# Estimates from a network trained on simulations for real and hypothetical materials (not first-principles results)

[ML-DFT (r2SCAN)] crystalline Zr3TiN4 on amorphous ZrO2 with 7 O/nm² between them (remark: a learned potential made the glass): work of separation with slabs frozen at the interface geometry = 5.0 J m⁻²
[ML-DFT (r2SCAN)] amorphous Ta54Si46 oxynitride with 66% N (remark: a learned potential made the glass): total dielectric constant (electronic + ionic) = 16
[ML-DFT (r2SCAN)] monoclinic As2P3SeY6 [C2/m], neutral Se-site vacancy, Se-rich: E_form = 4.9 eV
[ML-hybrid DFT (HSE06)] orthorhombic ordered Sr1.5Ca1.5In2O6(210) surface [Pnma], from the bulk band edges: E_vac − E_VBM = 5.4 eV
[ML-HSE06 + SOC] ZnMgTe (Zn content 56.25%)–InAlAs (In content 75%) heterointerface grown on CdTe(001) (remark: this method failed a lab check): ΔE_c (In0.75Al0.25As relative to Zn0.5625Mg0.4375Te) = -1.4 eV
[ML-r²SCAN+rVV10] cubic Br8Na6Sr(111) surface [Fm-3m]: surface energy per unit area = 0.3 J m⁻²
[ML-DFT (r2SCAN)] monoclinic Mg2N9Zr6 [C2]: mean linear CTE at room temperature = 8 ppm/K
[ML-r²SCAN+rVV10] Mo(110)–PbI2 monolayer interface: unrelaxed interfacial cleavage energy = 2.1 J m⁻²
[ML-DFT (r2SCAN)] Sc in Cu at 900 K: free energy of solute segregation to grain boundaries = -0.8 eV
[ML-DFT (r2SCAN)] orthorhombic Mo3Nb3TiV11W3(111) surface [Cmmm]: surface energy per unit area = 2.9 J m⁻²
[an ML model of the study of adsorption in HSE06 (starting from r²SCAN's structures)] orthorhombic CoHfNi3(151) surface [Cmcm]: adsorption energy E_ads of H at the HSE06 level = -1.0 eV
[ML-DFT (r2SCAN)] TaNbC [C2/m], (131) surface: surface energy per unit area = 2.6 J m⁻²